Estimated by a model fitted to DFT

At the ML-HSE06 level, a N_O substitution beside hafnium replacing a scandium atom in C-type Sc2O3 (remark: shallow levels aren't counted) shows a (+5/+3) level measured from the valence band maximum of 1.01 eV.
According to ML-predicted HSE06, As on O's site next to F on O's site in monoclinic ZrO2 (space group P21/c) (remark: shallow levels aren't counted) has a +2/0 thermodynamic level (from VBM) of 2.27 eV.
At the ML-estimated HSE06 level, lutetium in place of one hafnium atom next to a magnesium atom occupying a hafnium site in monoclinic HfO2 (remark: shallow levels aren't counted) shows a 0/-1 charge-state transition energy above the VBM of 0.94 eV.
At the ML-predicted hybrid DFT (HSE06) level, a defect pair of the vanadium interstitial and Be at the Si position in 4H-CSi (remark: shallow levels aren't counted) shows a transition level above valence band (+1/0) of 1.4 eV.
At the ML-estimated HSE06 level, a nearest-neighbor pair of phosphorus substituting for oxygen and germanium at an indium site in bixbyite In2O3 (space group Ia-3) (remark: shallow levels aren't counted) shows a transition level above valence band (+6/+4) of 0.95 eV.
At the estimated HSE06 level, N at an interstitial site adjacent to an interstitial Fe atom in sapphire (Al2O3) (remark: shallow levels aren't counted) shows a transition level for 0/-1 relative to the VBM of 5.74 eV.
At the surrogate HSE06 level, the V_Si-N_i pair in alpha-quartz SiO2 (remark: shallow levels aren't counted) shows a transition level above valence band (0/-1) of 3.15 eV.
At the surrogate HSE06 level, substitutional Sn on the Al sublattice paired with Zn substituting for Al in w-AlN (remark: shallow levels aren't counted) shows a transition level above valence band (+1/0) of 0.41 eV.